Estimated by a model fitted to DFT

At the ML-r2SCAN level, diffusion of silicon-site iodine via silicon vacancies in 3C-silicon carbide (F-43m, No. 216) (doubly positive) shows a migration barrier of 5.76 eV.